Learned estimates of DFT results for known or invented materials

At the ML-r2SCAN+rVV10 with HSE06 band edges level, single-layer MoSi2N4/Ru(10-11) (remark: this method failed a lab check) shows an n-type barrier height of 0.09 eV. According to ML-r2SCAN+U, Hg3MnF12 in P-1 has a predicted band gap of 0.44 eV. According to ML-DFT (r2SCAN), ordered CuIn0.5Ga0.5Se2 in I-4 has an average linear thermal expansivity at T = 300 K of 9.4 ppm/K. At the ML-r2SCAN+U level, BaNiV2O7 in P-1 (remark: without LO-TO splitting) shows a maximum zone-center phonon frequency (no LO-TO splitting) of 951 cm^-1. According to ML-DFT (r2SCAN), HfZrBiPRh2(112) in P-4m2 has a γ_surf of 1.55 J/m^2. At the ML-DFT (r2SCAN) level, Sr6VIn2Co3O18 in P-3m1 shows a plasma frequency of 1.43 eV. According to an ML model of a learned potential, Ga–Ge–Si–As glass (78 at.% Ga, 6 at.% Ge, 8 at.% Si and 8 at.% As) has a volumetric mass density of 4.69 g/cm^3. According to ML-r2SCAN+U, the (111) surface of Sr5CoO6 in C2/m (from the bulk band edges) has an IP of 3.49 eV. At the ML-r2SCAN+rVV10 level, ordered SmCoTe4.5Se0.5 in P-3 shows a G-modulus of 24.3 GPa. According to ML-DFT (r2SCAN), a neutral Co vacancy in Co3S8 in R-3 (Co-rich) has an E_form of 1.85 eV. At the ML-HSE06 + SOC level, the Si0.125Ge0.875–In0.625Al0.375P heterointerface grown on GaAs(001) (remark: this method failed a lab check) shows a valence band offset (Si0.125Ge0.875 relative to In0.625Al0.375P) of 1.07 eV. At the ML-hybrid DFT (HSE06) level, BaLa3Y2ScHfO12(010) in P-1 (from the bulk band edges) shows an IP of 5.61 eV. According to ML-DFT (r2SCAN), Sc7Ti17NbN28(21-31) in R-3 has a γ_surf of 1.66 J/m^2. According to ML-r2SCAN+rVV10, RbTh2P3(01-12) in P-3m1 has a γ_surf of 0.76 J/m^2. At the ML-r2SCAN+rVV10 level, Bi3Se4O10Cl5 in C2/m shows a hole effective mass of 2.84 m_e. At the ML-r2SCAN+U level, Ba2Pb2CuNiO6 in Pnc2 shows a G-modulus of 33.7 GPa. According to ML-r2SCAN with HSE06 band edges, a phosphorus dopant on a silicon site (P_Si) in barium tetragermanate-type BaSi4O9 in P321 (in the growth that favours it most) (remark: further charges may be stable) has an E_form (E_F at midgap) of 0.52 eV. At the ML-r2SCAN+rVV10 with HSE06 band edges level, RuSb2(110) [Pnnm] on an AlGaAs2(100) [P-4m2] [zincblende (110)] substrate shows a valence band offset (RuSb2 relative to AlGaAs2) of 0.04 eV. According to ML-r2SCAN+rVV10 with HSE06 band edges, MoS2(0001) [P63/mmc] on a GaN(110) [F-43m] substrate has a valence band offset (MoS2 relative to GaN) of 0.80 eV. At the ML-HSE06 + SOC level, the Al0.625Ga0.375As0.8125P0.1875–GaP heterointerface grown on GaAs(001) (remark: this method failed a lab check) shows a valence band offset (Al0.625Ga0.375As0.8125P0.1875 relative to GaP) of -0.14 eV. According to ML-DFT (r2SCAN), Cr4Pt7Au in Fd-3m (remark: without LO-TO splitting) has a maximum zone-center phonon frequency (no LO-TO splitting) of 249 cm^-1. At the ML-DFT (r2SCAN) level, a neutral vacancy on the phosphorus sublattice (V_P) in NiZr8P4 in I4/m (P-rich) shows an E_form of 4.60 eV. According to ML-DFT (r2SCAN), Mn2AlCr3S8 in R-3m has a G-modulus of 38.4 GPa. At the ML-DFT (r2SCAN) level, a neutral vacancy on the boron sublattice (v_B) in UV3B8 in Imm2 (B-rich) shows an E_form of 1.65 eV. According to an ML model of a dielectric-dependent hybrid + SOC, β-Al0.75Ga1.25O3/β-Al1.25In0.5Ga0.25O3 on β-Al1.25In0.25Ga0.5O3(−201) (remark: this method failed a lab check) has a conduction band offset (β-Al1.25In0.5Ga0.25O3 relative to β-Al0.75Ga1.25O3) of 0.00 eV. According to ML-r2SCAN+rVV10, Mg–Se–S glass (33 at.% Mg, 22 at.% Se and 45 at.% S) (remark: a learned potential made the glass) has a tensile modulus of 37.3 GPa. At the ML-r2SCAN+rVV10 level, Ir(111) on WSi2(001) (molybdenum disilicide structure) (remark: this method failed a lab check) shows a work of separation W_sep of 4.97 J/m^2. According to ML-r2SCAN with hybrid band edges, amorphous Al0.9Ti0.1O0.94N0.4 on monolayer WSe2 (remark: a learned potential made the glass; this method failed a lab check) has a conduction band discontinuity (barrier for electrons) of 0.91 eV. According to ML-r2SCAN+rVV10 with HSE06 band edges, Al(001)/InTaO4(−111) (wolframite type) has an n-type barrier height of 1.26 eV. At the ML-r2SCAN+rVV10 level, the BN(0001) [P63/mmc]/InN(11-20) [P63mc] interface (remark: this method failed a lab check) shows a work of separation W_sep of 0.44 J/m^2. According to ML-DFT (r2SCAN), Ni3Cu on amorphous ZrO2 (remark: a learned potential made the glass; this method failed a lab check) has a Φ_m,eff of 4.30 eV. According to ML-r2SCAN+rVV10, P–Te–Se glass (15 at.% P, 75 at.% Te and 10 at.% Se) (remark: a learned potential made the glass) has a tensile modulus of 19.2 GPa.